Neural-network predictions for real and hypothetical materials.

Q: What does ML-r2SCAN+rVV10 give for the (001) facet of LiGe6C (space group Pm-3m, No. 221)?
A: The vacuum work function is 4.38 eV.

Q: What does ML-DFT (r2SCAN) give for the (11-21) surface of ScPd3Ga2 (space group P6/mmm)?
A: The vacuum work function is 4.42 eV.

Q: What does ML-DFT (r2SCAN) give for the (110) facet of BiTiGe (space group P4/nmm, No. 129)?
A: The vacuum work function is 4.24 eV.

Q: What does ML-DFT (r2SCAN) give for the (0001) facet of SrAl4Fe11Co6 (space group R3, No. 146)?
A: The vacuum work function is 2.93 eV.

Task: estimate the ML-DFT (PBEsol) result for the (021) surface of La3Sb2P (space group Pma2).
Answer: vacuum work function 3.57 eV

Task: estimate the ML-DFT (r2SCAN) result for the (013) facet of TiNi15Cu14H16 (space group P1, No. 1).
Answer: vacuum work function 4.70 eV

Task: estimate the ML-DFT (r2SCAN) result for the (10-1) facet of Sc4Ir2In5 (space group P2/m, No. 10).
Answer: vacuum work function 4.14 eV

Q: What does ML-DFT (r2SCAN) give for the (010) facet of FeB-type ThSi?
A: The vacuum work function is 2.94 eV.